Estimates from a network trained on simulations for real and hypothetical materials:

Crystal  Space group  Functional  K0 [GPa]
Na2V(PO4)F2  Pnma, no. 62  ML-r2SCAN+U  66
Ni6Cu3InSi2  P-3m1  ML-DFT-r2SCAN  185
Au2GeN3  P2/c, no. 13  ML-DFT-r2SCAN  111
SmPt4Al6  P-6m2, no. 187  ML-DFT-r2SCAN  154
TiWO2(PO4)2  P21  ML-r2SCAN+U  63
Zr2RhGe  Pmc21, no. 26  ML-DFT-r2SCAN  147
CaTaO4·H2O  P-1, no. 2  ML-DFT-r2SCAN  67
SiBi2P2O10  I41/a, no. 88  ML-DFT-r2SCAN  142
Mg7SnRh9  Im-3m, no. 229  ML-DFT-PBEsol  144
La6Cd2HgRh6  P63mc, no. 186  ML-DFT-PBEsol  86
Tb4SiIr3Pb2  C2/c, no. 15  ML-DFT-PBEsol  101
Y7CuS5  Cmcm, no. 63  ML-DFT-r2SCAN  88
Zn2NiMn3O8  C2/m, no. 12  ML-r2SCAN+U  172
Y3Au3Bi4  I-43d, no. 220  ML-DFT-r2SCAN  78
PbSr3Se4  R3m, no. 160  ML-r2SCAN+rVV10  45.5
Zn5BPS4O5  P2/m, no. 10  ML-r2SCAN+D4  57
Au7PbCr8Hf8S32  Fmm2  ML-DFT-r2SCAN  78
MnGaSe3  R-3  ML-r2SCAN+U  49.4
Ca8CeSc3Ge4  Amm2, no. 38  ML-DFT-r2SCAN  39.6
Ti6OsSi  Pm-3, no. 200  ML-DFT-r2SCAN  153
Si2N3H  P-3  ML-DFT-r2SCAN  114
CsHS  P4/nmm  ML-DFT-r2SCAN  13.7
MoNi2Pt9  P4/mmm, no. 123  ML-DFT-r2SCAN  257
YAg4Ga2  Cmmm, no. 65  ML-DFT-r2SCAN  92